Machine-learning estimates, not calculations

formula & space group & case & theory & binding energy (positive if they attract) (Fermi level at the host's own trapped hole's level) [eV] \\
\hline
monoclinic hafnium dioxide & P2$_{1}$/c, #14 & Ag$_{\mathrm{Hf}}$–Lu$_{\mathrm{Hf}}$ complex & surrogate hybrid DFT (HSE06) & 0.58 \\